Calculated results with some random noise added

Calculations on the first-neighbour pair formed by the Ta_Hf substitutional defect and Mg substituting for Hf in ferroelectric orthorhombic HfO2 with approximate HSE06 (remark: some electrons of Mg_Hf–Ta_Hf(-5) may be the host's own; Mg_Hf–Ta_Hf(-5) may not be converged) yield a ε(-2/-5) − E_V of 5.45 eV.
Calculations on the nearest-neighbour configuration of Cl on the O sublattice and S substituting for O in wurtzite ZnO (P63mc) with approximate HSE06 yield a binding energy (positive if they attract) (between neutral defects) of -0.25 eV.
Calculations on O on N's site next to O on N's site in BN (F-43m) with approximate HSE06 yield an energy released by the reaction O_N(+1) + O_N(+1) → O_N–O_N(+2) of -0.99 eV.
With approximate HSE06, we obtain for a complex of the V_Ga defect and a vacant P site at nearest-neighbour separation in cubic GaP (remark: v_Ga can rearrange into a lower defect; v_P can rearrange into a lower defect) a pair binding energy at total charge +1 of 2.05 eV.
Calculations on a complex of a single Mg atom replacing Sc and F occupying one O site at nearest-neighbour separation in cubic Sc2O3 (Ia-3) with approximate HSE06 (remark: a level of F_O–Mg_Sc(-2) may be missing) yield a complex binding energy, F_O(-1) + Mg_Sc(-1) → F_O–Mg_Sc(-2) of 0.18 eV.
Calculations on In at a Sn site beside In replacing a Sn atom in α-SnO (P4/nmm) with approximate HSE06 yield a binding energy in the neutral charge state of 0.62 eV.
With approximate HSE06, we obtain for the 1NN complex of Ge occupying one Si site with the V_Si defect in diamond cubic Si (Fd-3m) a Fermi-level-dependent binding energy at the valence band's top of 0.14 eV.
With approximate HSE06, we obtain for Al on Ga's site next to Zn on Ga's site in β-Ga2O3 (C2/m) a depth of the 0/-1 level below the CBM of 3 eV.
With approximate HSE06, we obtain for a complex of Ga substituting for Al and the C_O substitutional defect at nearest-neighbour separation in α-Al2O3 a thermodynamic -1/-2 level above the valence band of 4.96 eV.
Calculations on mobile interstitial N in the 0 charge state in SiC (4H, unpaired electrons: 1) with approximate r2SCAN yield an energy barrier for diffusion (excluding formation) (within the (0 0 1) plane) of 2.66 eV.
With approximate HSE06, we obtain for F on O's site next to a vacancy of Ti in anatase TiO2 (I41/amd) (remark: the host may rearrange around F_O–v_Ti(+1); the host may rearrange around v_Ti(0)) a pair binding energy (F_O(+1) + v_Ti(0) → F_O–v_Ti(+1)) of 0.43 eV.
Calculations on substitutional Sc on the Hf sublattice next to an Y atom occupying a Zr site in Hf0.5Zr0.5O2 in hafnia's polar orthorhombic form, with Hf and Zr in alternate (001) planes with approximate HSE06 (remark: the host may rearrange around Sc_Hf–Y_Zr(+1)) yield a +1/0 ionization level above the VBM of 0.85 eV.